Machine-learning estimates, not calculations

Crystal	Functional	Remark	Ideal work of separation (W$_{sep}$) [J m-2]
cubic YPt$_3$ (111)/cubic PrB$_6$ (111) interface	ML-r2SCAN+rVV10	-	3.47
trigonal Sb$_2$Te (0001)/cubic ZrIr$_3$ (111) interface	ML-r2SCAN+rVV10	-	2.06
orthorhombic PtGe (101)/tetragonal Ti$_2$N (111) interface	ML-r2SCAN+rVV10	-	3.73
orthorhombic RuB$_2$ (100)/anti-ThCr2Si2-type Gd$_2$BiO$_2$ (101) interface	ML-r2SCAN+rVV10	-	1.88
fluorite-type PrH$_2$ (110)/cubic MgAl$_2$O$_4$ (110) interface	ML-r2SCAN+rVV10	this method failed a lab check: work of separation	1.44
orthorhombic Ni$_2$Ge (100)/hexagonal Tm (10-11) interface	ML-r2SCAN+rVV10	-	3.56
tetragonal SnO$_2$ (110)/rock-salt KH (110) interface	ML-r2SCAN+rVV10	-	1.55
cubic ScS (100)/tetragonal ZrH$_2$ (101) interface	ML-r2SCAN+rVV10	-	0.94